Surrogate-model predictions for known or invented materials (not simulated directly).

ML-r2SCAN run on KTmAgO2 (space group P2/m) finished: plasma frequency = 3.3 eV
ML-r2SCAN run on Rh2Pt9Ga (space group P4/mmm) finished: plasma frequency = 4.5 eV